Estimated by a model fitted to DFT

Calculations on the CaAgAs(0001) [P-62m]/GeTe(111) [Fm-3m] interface with surrogate r2SCAN+rVV10 yield a W_sep of 0.81 J/m².

Calculations on the CsHgF3(100) [Pm-3m]/LaFeO3(100) [Pnma] interface with surrogate r2SCAN+rVV10 yield a W_sep of 1.68 J/m².

Calculations on I4/mcm Hf2Ge(101) on Fm-3m NiSi2(111) with surrogate r2SCAN+rVV10 yield a W_sep of 2.9 J/m².

Calculations on the NbIr(101) [P4/mmm]/SiO2(10-10) [P3221] interface with surrogate r2SCAN+rVV10 (remark: this method failed a lab check: work of separation) yield a W_sep of 2.78 J/m².

With surrogate r2SCAN+rVV10, we obtain for Im-3m Li(110) on Pm-3m TiIr3(100) a W_sep of 3.51 J/m².

Calculations on the BiTi8O7(010) [Cmmm]/Pt2Si3(10-10) [P63/mmc] interface with surrogate r2SCAN+rVV10 yield a W_sep of 1.71 J/m².

Calculations on the Pr2O2S(0001) [P-3m1]/Li2Te(111) [Fm-3m] interface with surrogate r2SCAN+rVV10 yield a W_sep of 0.57 J/m².

Calculations on Sb(0001) bonded to Pd-terminated PdCoO2(0001) with surrogate r2SCAN+rVV10 (remark: this method has passed no lab check, and failed one on pairs that react) yield a W_sep of 2.61 J/m².

Calculations on the Ba2PbO4(001) [I4/mmm]/AlSb(100) [F-43m] interface with surrogate r2SCAN+rVV10 yield a W_sep of 1.73 J/m².

Calculations on Fddd TiSi2(010) on P-6m2 TaN(10-10) with surrogate r2SCAN+rVV10 yield a W_sep of 2.1 J/m².

Calculations on the Cu(111) [Fm-3m]/MoGe2(100) [Pnma] interface with surrogate r2SCAN+rVV10 yield a W_sep of 2.92 J/m².

Calculations on the LaCuO3(10-14) [R-3c]/YScO3(001) [Pnma] interface with surrogate r2SCAN+rVV10 (remark: this method failed a lab check: work of separation) yield a W_sep of 2.9 J/m².

With surrogate r2SCAN+rVV10, we obtain for the GeAsSe(001) [Pnna]/BiGaO3(100) [Pcca] interface a W_sep of 0.38 J/m².

With surrogate r2SCAN+rVV10, we obtain for the Ni2B(101) [I4/mcm]/ZrPtGe(100) [Pnma] interface a W_sep of 4.41 J/m².

With surrogate r2SCAN+rVV10, we obtain for the Cu(100) [Fm-3m]/LaYO3(100) [Pnma] interface (remark: this method failed a lab check: work of separation) a W_sep of 1.31 J/m².

With surrogate r2SCAN+rVV10, we obtain for the CdSe(110) [F-43m]/Sc2S3(001) [Fddd] interface a W_sep of 0.49 J/m².